Source of all values: a machine-learned model estimating the named method's output, not calculations or measurements. Some random noise has been added.

Based on ML-estimated r2SCAN, the relaxed work of separation (impurity left on the energetically preferred surface) for the indium(101)/rock salt-structured zirconium carbide (001) stack with 5.4 atoms of nitrogen per square nanometre between the layers (remark: not checked against measurements) is estimated at about 0.7 J m-2.
The short answer is that the ML-estimated r2SCAN segregation energy (negative when the best interface site is more stable than a site inside the semiconductor) for the O_i defect at the silicon(110) face beneath a layer of tantalum diboride (remark: an idealized interface) is about 0.32 eV.
Estimated defect-pair binding energy for antimony substituting for S and scandium substituting for Mo in adjacent positions in the 1L-MoS₂ lattice (remark: all defects neutral) (ML-estimated HSE06): 0.2 eV.
The pairing energy for neutral defects (positive if bound) for the aluminum-hydrogen pair (Al_i–H_i) in zircon (ZrSiO4), according to ML-estimated HSE06, is about 0.2 eV.
For a film of scandium(0001) on sinoite-structured disilicon dinitride oxide (110) with phosphorus impurities at 1.1e15 cm⁻² at the interface (remark: not checked against measurements), we find the ML-estimated r2SCAN interfacial work of separation to be 1.2 J m-2.
The sequential binding energy (energy with which the preformed neutral cluster holds one further neutral interstitial) obtained with ML-estimated HSE06 for a complex of one vacancy and four Sn on adjoining lattice sites in Ge (germanium) with an extra manganese atom between lattice sites attached is about 2.07 eV.
Note on a nearest-neighbor N_Ge–Sb_Si pair in zinc-blende Si₀.₅Ge₀.₅ (alloy with ordered site occupancy): association energy (energy cost of separating the pair) for neutral pair from neutral constituents with ML-estimated HSE06 is 2.17 eV.
For a film of tin(100) on rock salt-structured titanium nitride (001) with 2.2e14 atoms/cm² of magnesium at the interface (remark: not checked against measurements), the work of separation expected from ML-estimated r2SCAN is about 0.61 J m-2.
